Approximate values: calculated results with some random noise added.

Approximate DFT-r2SCAN predicts the segregation energy at the deepest site for Te in Ir at 450 K to be about -1.7 eV.
The predicted segregation energy per defect for a Σ11(113) CSL boundary in Cu with C occupying interstice 1 in a 3-fold enlarged cell, using approximate r2SCAN (VASP, on a learned potential's structure, cutoff ev: 450, mesh ang: 48), is about -0.9 eV.
This section concerns vacancy-mediated ruthenium diffusion on the molybdenum sublattice in bcc Mo, whose activation energy of diffusion in approximate DFT-r2SCAN is about 4.05 eV.
The binding energy (positive if they attract) (N_O(-1) + W_Hf(-2) → N_O–W_Hf(-3)) that approximate DFT-HSE06 assigns to N on O's site next to W on Hf's site in HfZrO4 (Pc, an ordered alloy) (remark: a level of N_O–W_Hf may be missing) is 0.45 eV.
Density functional theory with approximate DFT-r2SCAN puts the segregation energy per defect for a Σ3(112) grain boundary in W with O at interstitial site 1 at -1.7 eV.
Using approximate DFT-HSE06, we find that the segregation energy (from the interior of In0.5Ga0.5As) for the In0.5Al0.5As/In0.5Ga0.5As(001) heterostructure with an interfacial As atom replaced by O (1.44×10¹⁴/cm²) is about -1.0 eV.
At the approximate DFT-r2SCAN level, the segregation energy at the deepest site for the Ir host with Co solute at T = 500 K is about -0.16 eV.
Method: approximate DFT-HSE06; property: transition level above valence band (+2/+1); structure: F on O's site next to La on Al's site in alpha-Al2O3 (R-3c); value: about 0.7 eV.
When Mo Σ9(221) GB + V_Mo (loose site) is treated with approximate DFT-r2SCAN, the segregation energy per defect is -0.3 eV.
Our approximate DFT-HSE06 estimate of the metastable transition level above valence band (0/-1) for P_Ge in quartz-type GeO2 (remark: the host may rearrange around P_Ge(-1)) is 4.15 eV.
We consider ML WSSe (S side down) on an Al(111) electrode, for which the approximate r2SCAN+rVV10 unrelaxed work of separation is 0.18 J/m².
The approximate DFT-HSE06 prediction for the binding energy (positive if they attract) (between neutral defects) of Se on S's site next to a vacancy of S in 2H-MoS2 (P63/mmc) is about -1.0 eV.
For reference, the approximate r2SCAN+rVV10 with HSE06 band edges hole barrier from the lower sheet into the upper for HfSSe on HfS2 (remark: this method failed a lab check: barrier for holes) is -0.39 eV.
Modelling ZnSe0.875Te0.125/ZnS0.75Te0.25 on GaAs(001) with approximate HSE06 + spin-orbit coupling, one finds that the electron barrier from the first layer into the second is 0.3 eV.
Approximate HSE06 + spin-orbit coupling predicts the hole barrier from the first layer into the second for In0.5625Ga0.4375As0.9375Sb0.0625/AlAs0.5Sb0.5 on InP(001) to be 0.01 eV.
At the approximate DFT-r2SCAN level, the segregation energy (from the interior of Al0.5Ga0.5As) for S in place of As at the interface of Al0.5Ga0.5As on GaAs(001) (0.78×10¹⁴ per cm²) is 0.00 eV.
The table lists the approximate DFT-r2SCAN upper bound on the migration barrier (in all three dimensions) for bromine hopping between interstitial positions in zircon-type HfO4Si (1+ charge state) as about 0.85 eV.
